# Output of a DFT surrogate for known or invented materials

A Rh atom occupying a Zn lattice site in Dy2ZnS4 (Pnma) was studied in ML-r²SCAN with HSE06 band edges (remark: further charges may be stable; 4f levels left out), where its (1+/0) charge transition level above the VBM equals 1.14 eV.
Within ML-r²SCAN with HSE06 band edges, interstitial O in Sr2YBiO6 (C2/m) (remark: further charges may be stable) is found to have a (1+/0) charge transition level above the VBM of 1.20 eV.
Within ML-r²SCAN with HSE06 band edges, a Mo atom occupying a vanadium lattice site in gurimite (Ba3V2O8) (remark: further charges may be stable) is found to have a (1+/0) charge transition level above the VBM of 4.39 eV.
Within ML-r²SCAN with HSE06 band edges, a Cr atom occupying a Mg lattice site in MgV2O6 (C2/m) (remark: further charges may be stable) is found to have a (1+/0) charge transition level above the VBM of 3.26 eV.